Properties predicted by machine learning for known or invented materials (not calculations).

a-Ta-Hf-Al-O (cation ratio Ta:Hf:Al = 51:25:24)
functional: ML-r²SCAN
remark: a learned potential made the glass
static relative permittivity ε_r: 15.5

a-Te-Ag-S (37 at.% Ag and 19 at.% S, balance Te)
functional: ML-r²SCAN
remark: a learned potential made the glass
static relative permittivity ε_r: 28.3

a-Al-Hf-La-O (cation ratio Al:Hf:La = 62:32:6)
functional: ML-r²SCAN
remark: a learned potential made the glass
static relative permittivity ε_r: 13.1

amorphous Al63Fe37 oxynitride with 50% N
functional: ML-r²SCAN
remark: a learned potential made the glass
static relative permittivity ε_r: 12.3